Machine-learning estimates for real and hypothetical materials:

[ML-DFT (r2SCAN)] nickel diarsenide/3C-SiC(100) metal-semiconductor junction: interface energy = 1.6 J/m²
[ML-DFT (r2SCAN)] erbium arsenide/3C-SiC(110) metal-semiconductor junction: interface energy = 2.8 J/m²
[ML-DFT (r2SCAN)] Ti2AlC/indium arsenide (100) metal-semiconductor junction: interface energy = -0.3 J/m²
[ML-DFT (r2SCAN)] dizirconium silicide/In2AsP(110) metal-semiconductor junction: interface energy = 0.1 J/m²